Rough figures, taken from calculations and perturbed at random

According to approximate HSE06, the P_Si substitutional defect directly beside substitutional P on the Si site in 3C-SiC has a binding energy (positive if they attract) (Fermi level at the valence band's top) of -0.63 eV.

At the approximate HSE06 level, C on Ga's site next to Sc on Ga's site in wurtzite GaN [P63mc] shows a binding energy with pair and constituents neutral of 0.69 eV.

According to approximate HSE06, lanthanum in place of one hafnium atom paired with yttrium substituting for hafnium in Hf0.5Zr0.5O2 in hafnia's polar orthorhombic form, with Hf and Zr in alternate (001) planes (remark: the host may rearrange around La_Hf–Y_Hf(+2); the host may rearrange around La_Hf(+1); the host may rearrange around Y_Hf(+1)) has a complex binding energy for total charge +2 of 1.12 eV.

At the approximate HSE06 level, substitutional Y on the Hf site directly beside Ti on the Hf sublattice in monoclinic HfO2 shows an association energy for Ti_Hf(0) + Y_Hf(-1) → Ti_Hf–Y_Hf(-1) of -0.03 eV.

At the approximate HSE06 level, the Cl_S-Re_W complex in 2H-WS2 (remark: the donor level of Re_W is probably too deep) shows a binding energy (positive if they attract) (Cl_S(+1) + Re_W(0) → Cl_S–Re_W(+1)) of 0.51 eV.

According to approximate HSE06, substitutional Fe on the Ga site in the first coordination shell of F at a site normally held by O in β-Ga2O3 has a binding energy, neutral complex from neutral partners of 1.15 eV.

According to approximate HSE06, the B_Si-La_Hf pair in zircon-type HfSiO4 has a neutral complex dissociation energy of 1.5 eV.

At the approximate HSE06 level, the Mg_Si-Sn_Si pair in alpha-quartz SiO2 [P3221] (remark: the host may rearrange around Mg_Si–Sn_Si(0); the host may rearrange around Mg_Si(0)) shows a neutral complex dissociation energy of 1.2 eV.

According to approximate HSE06, Ga at a site normally held by Sn immediately neighbouring one F atom in place of a host O atom in rutile SnO2 [P42/mnm] has a binding energy (positive if they attract) (F_O(+1) + Ga_Sn(0) → F_O–Ga_Sn(+1)) of 0.77 eV.

According to approximate HSE06, Li on Zn's site next to Zn on Ga's site in InGaZnO4 [P2/m] (an ordered alloy) has a fixed-charge binding energy (q = +1) of 0.4 eV.

According to approximate HSE06, a nearest-neighbor pair of a V_As vacancy and nitrogen at an arsenic site in zinc-blende GaAs (remark: N_As–v_As can rearrange into a lower defect; v_As can rearrange into a lower defect) has a binding energy of the neutral pair of 0.08 eV.

At the approximate HSE06 level, carbon substituting for sulfur next to carbon replacing a sulfur atom in bulk 2H-MoS2 shows a binding energy (positive if they attract) (Fermi level at mid-gap) of 0.73 eV.

At the approximate HSE06 level, a complex of a single H interstitial and the Zn monovacancy at nearest-neighbour separation in wurtzite ZnO [P63mc] shows a binding energy of the neutral pair of 4.2 eV.

At the approximate HSE06 level, Sb at a Si site beside an As atom occupying a Si site in SiGe, ordered as zinc blende (the real alloy is random) shows a binding energy (Fermi level at the conduction band's bottom) of -0.42 eV.